Surrogate-model predictions

estimated HSE06 run on 4H-carborundum, Cd_C-Ge_C associate finished: association energy ((Cd_C-Ge_C) (q = +1) from Cd_C (q = +1) + Ge_C (q = 0), positive if bound) = 0.38 eV